Machine-learning estimates, not calculations

Within surrogate r²SCAN+rVV10, a cubic Ca(111)/hexagonal La(0001) junction is found to have a work of separation of 1.39 J/m².
a fcc Au(111)/cubic YH2(110) junction was studied in surrogate r²SCAN+rVV10, where its work of separation equals 2.17 J/m².